| Compound | Symmetry | Theory | Bare plasma frequency ω_pl [eV] |
|---|---|---|---|
| NbNi14Sn | P4/mmm, No. 123 | ML-r2SCAN meta-GGA | 2.8 |